Estimated by a model fitted to DFT

surrogate r²SCAN+rVV10 gives I4/m Hf5Te4(110) on Fm-3m ZrC(100) a work of separation of 1.25 J/m^2.

surrogate r²SCAN+rVV10 predicts that cubic YbHg (111)/rhombohedral PdCoO2 (0001) has a work of separation of 4.01 J/m^2.

surrogate r²SCAN+rVV10 predicts that rhombohedral SbI3 (10-11)/tetragonal BaSe3 (001) has a work of separation of 0.36 J/m^2.

surrogate r²SCAN+rVV10 gives cubic ThP (100)/cubic LaMg3 (110) a work of separation of 1.5 J/m^2.

surrogate r²SCAN+rVV10 predicts that hexagonal PdTe (10-10)/monoclinic Y2Si2O7 (010) (remark: this method failed a lab check: work of separation) has a work of separation of 0.48 J/m^2.

surrogate r²SCAN+rVV10 gives Fd-3m LaMg2(100) on P4/nmm BiOI(001) (remark: this method failed a lab check: work of separation) a work of separation of 0.62 J/m^2.

surrogate r²SCAN+rVV10 gives tetragonal Ga2Te5 (121)/tetragonal SrHCl (001) a work of separation of 0.22 J/m^2.

surrogate r²SCAN+rVV10 predicts that tetragonal MoO2 (100)/orthorhombic IrGe (001) has a work of separation of 1.14 J/m^2.

surrogate r²SCAN+rVV10 predicts that orthorhombic TaNi3 (100)/rhombohedral Cr2O3 (0001) (remark: this method failed a lab check: work of separation) has a work of separation of 2.73 J/m^2.

surrogate r²SCAN+rVV10 predicts that hexagonal AlTi4N3 (0001)/orthorhombic MgSiN2 (010) (remark: this method failed a lab check: work of separation) has a work of separation of 3.02 J/m^2.

surrogate r²SCAN+rVV10 predicts that monoclinic MoO2 (010)/cubic KMgF3 (100) (remark: this method failed a lab check: work of separation) has a work of separation of 0.44 J/m^2.

surrogate r²SCAN+rVV10 predicts that Na (110) on an In2O3 (01−12) (corundum structure) substrate (remark: this method failed a lab check: a work of adhesion's change between two substrates) has a work of separation of 1.32 J/m^2.

surrogate r²SCAN+rVV10 gives P-4m2 Si3Ge(112) [diamond structure (110)] on Pm-3m SrTiO3(110) a work of separation of 1.85 J/m^2.

surrogate r²SCAN+rVV10 predicts that cubic Cu3Au (110)/cubic LiGa (111) has a work of separation of 2.2 J/m^2.

surrogate r²SCAN+rVV10 gives cubic PrPt2 (110)/tetragonal Cu2CdGeSe4 (001) (remark: this method failed a lab check: work of separation) a work of separation of 1.89 J/m^2.

surrogate r²SCAN+rVV10 predicts that Fm-3m Rb2Te(111) on P-3m1 Hf2N2S(0001) has a work of separation of 0.44 J/m^2.

surrogate r²SCAN+rVV10 predicts that tetragonal La2BiO2 (101)/cubic SrMg (110) has a work of separation of 1.46 J/m^2.

surrogate r²SCAN+rVV10 predicts that tetragonal FeNi (101)/tetragonal CaGeN2 (100) (remark: this method failed a lab check: work of separation) has a work of separation of 3.63 J/m^2.

surrogate r²SCAN+rVV10 predicts that In (101) on an YVO4 (110) (zircon type) substrate (remark: this method failed a lab check: a work of adhesion's change between two substrates) has a work of separation of 0.45 J/m^2.

surrogate r²SCAN+rVV10 gives cubic ZrIr3 (110)/tetragonal ThOSe (001) (remark: this method failed a lab check: work of separation) a work of separation of 2 J/m^2.

surrogate r²SCAN+rVV10 predicts that hexagonal TaSi2 (10-11)/monoclinic CoGe (100) has a work of separation of 3.15 J/m^2.

surrogate r²SCAN+rVV10 gives I4/mmm Pt2Si(112) on Pnma Co2Si(101) a work of separation of 3.64 J/m^2.

surrogate r²SCAN+rVV10 predicts that hexagonal Sr (10-10)/hexagonal Dy (0001) has a work of separation of 1.26 J/m^2.

surrogate r²SCAN+rVV10 gives cubic Pd16S7 (110)/cubic Ir (110) a work of separation of 3.92 J/m^2.